These calculated values have been blurred a little, so none is exact

periclase (magnesium monoxide), boron–boron defect pair (B_Mg–B_Mg) by approximate HSE06 -> Eb (energy cost of separating the pair) for neutral pair from neutral constituents 4.99 eV
zircon-type hafnium(IV) silicate, vacancy–vacancy defect pair (V_O–V_Si) by approximate HSE06 (remark: v_O–v_Si can rearrange into a lower defect; v_Si(0) can rearrange into a lower defect; v_Si can rearrange into a lower defect) -> Eb (energy cost of separating the pair) for neutral pair from neutral constituents 5.81 eV
indium gallium zinc oxide (P2/m), substitutional lithium on the zinc site (Li_Zn), long-range-ordered alloy by approximate HSE06 -> charge-state transition level (0/−) referenced to the VBM 0.24 eV
GaAs (F-43m), Co migration by the interstitial mechanism, zinc-blende, charge +1, unpaired electrons: 2 by approximate r2SCAN (remark: The search reached its limit of time before it had tried every likely hop, so a lower path is likelier than usual) -> migration barrier for 3D diffusion 0.73 eV
4H-carborundum, carbon–magnesium defect pair (C_Si–Mg_Si) by approximate HSE06 -> charge-state transition level (+/0) referenced to the VBM 0.28 eV
zinc-blende Si0.5Ge0.5, phosphorus–vacancy defect pair (P_Si–V_Si), long-range-ordered alloy by approximate HSE06 (remark: P_Si–v_Si can rearrange into a lower defect; P_Si(+1) can rearrange into a lower defect) -> Eb (energy cost of separating the pair) for neutral pair from neutral constituents 1.05 eV
wurtzite gallium mononitride (P63mc), fluorine–lithium defect pair (F_N–Li_Ga) by approximate HSE06 -> Eb (energy cost of separating the pair) for Fermi level at the conduction band minimum 1.48 eV
diamond-cubic germanium, bismuth–vacancy defect pair (Bi_Ge–V_Ge) by approximate HSE06 -> Eb (energy cost of separating the pair) for neutral pair from neutral constituents 1.83 eV
beryllium monoxide (P63mc), hydrogen diffusing interstitially, wurtzite, q = +1 by approximate HSE06 -> E_mig within the (0 0 1) plane 0.91 eV
2H-tungsten(IV) selenide (P63/mmc), vacancy–vacancy defect pair (V_Se–V_W) by approximate HSE06 (remark: v_Se–v_W(-3) may not be converged) -> Eb (energy cost of separating the pair) for V_Se′ + V_W′′ ⇌ (V_Se–V_W)′′′ 1.78 eV
gallium sesquioxide (C2/m), antimony diffusing interstitially, β-phase, q = +5 by approximate r2SCAN (remark: r2SCAN's barrier changed by +0.42 eV from the smaller supercell to the larger, so it may not be converged in the cell's size; In r2SCAN a form with the displaced host atom further from the guest, or the host further rearranged, lies up to 0.7 eV below the lowest compact form; The r2SCAN search in 90 sites also met a path whose top is at only about 1.3 eV) -> migration barrier along [0 0 1] 2.07 eV
alpha-quartz germanium(IV) oxide, hafnium–nitrogen defect pair (Hf_Ge–N_O) by approximate HSE06 -> charge-state transition level (0/−) referenced to the VBM 3.41 eV